Machine-learning estimates for known or invented materials:

crystal  space group  theory  remark  predicted slope of E_g versus the natural logarithm of volume [eV]
ScZr2TeN3  P321  ML-r2SCAN  -  0.2
HgLu2O4  Fd-3m  ML-r2SCAN  -  -0.6
Fe3GeO6  R3  ML-r2SCAN+U  -  1.2
ordered ZnSe0.5S0.5  P-4m2  ML-r2SCAN+rVV10  -  -4.0
Co3BO7Nb  Cm  ML-r2SCAN+U  -  2.9
K3BP2  P21/c  ML-r2SCAN  -  -0.7
AgMoO6P  P21/c  ML-r2SCAN  -  1.8
C10H6Br4F2CoN2  P-4b2  ML-r2SCAN+rVV10  -  0.4
GaAlSr3Cl2O5  Cc  ML-r2SCAN  -  -4.3
BiTlLiRb  R3m  ML-r2SCAN+rVV10  -  0.2
BaTi4P6O24  P1  ML-r2SCAN  -  -3.7
SmTlTe2  R-3m  ML-r2SCAN+rVV10  4f levels left out  5.6
MoSnScO6  P42nm  ML-r2SCAN+U  -  -0.2
MoK2S4  Pnma  ML-r2SCAN+rVV10  -  1.4
TiMoMnO4  Imma  ML-r2SCAN+U  -  2.4
TiNaOF3  Ama2  ML-r2SCAN  -  -0.5
SbOF  Pbca  ML-r2SCAN+rVV10  -  1.5
FeTi8Y7F56  P21/c  ML-r2SCAN  -  -0.5
AlNaSi2N4  Pc  ML-r2SCAN+rVV10  -  -8.8
ZnY2Ba2B2S9  P1  ML-r2SCAN  -  2.3
AlAg2SbTe4  P1  ML-r2SCAN  -  2.1
BiInP2S6  R3  ML-r2SCAN  -  0.2
RbPd2P3O12  P-3  ML-r2SCAN  -  -2.2
Cs2MgGa2SnSb6  I-42d  ML-r2SCAN+rVV10  -  -0.8
Ba2SnO4  I41/amd  ML-r2SCAN+U  -  -7.6
Nb2CuTeO8  Cmmm  ML-r2SCAN+U  -  0.2
RhVF7  P21/c  ML-r2SCAN  -  -0.1
Al6MnTiMg3O16  P-1  ML-r2SCAN+U  -  -3.6
Sb22H22CoN8O6S2  P-1  ML-r2SCAN+rVV10  -  1.6
MnNa6F12  P-1  ML-r2SCAN+U  -  0.3
WLaN3  P21/m  ML-r2SCAN  -  1.8
BaVB2O6  R-3  ML-r2SCAN+U  -  0.4